Values estimated by a neural network for materials that may not exist (not simulated directly).

Task: estimate the ML-r²SCAN+rVV10 with HSE06 band edges result for P6/mmm ZrB2(10-11) on R-3m Bi2Se3(0001) (remark: this method failed a lab check).
Answer: n-type SBH -0.71 eV